Ag2 As1 Ni2 O6 (space group C2/m) was studied in ML-r2SCAN+U, where its plasma frequency equals 1.29 eV.
Within ML-r2SCAN, Ge1 Hf6 Sn2 (space group P6̄2m) is found to have a formation energy of -0.51 eV per atom.
N on Sc's site in ScAl3N4 (space group Pmn21) was studied in ML-r2SCAN with HSE06 band edges (remark: further charges may be stable), where its transition level above valence band (+1/0) equals 2.01 eV.
Within ML-r2SCAN+rVV10, monolayer arsenene on ZrN(100) is found to have a unrelaxed work of separation of 1.34 J/m².